Estimates for ideal, clean interfaces

Calculations on Fm3̄m Co₂MnSn (111) on top of Pm3̄m HfIr₃ (111) with surrogate r2SCAN+rVV10 yield a work of separation of 4.7 J/m².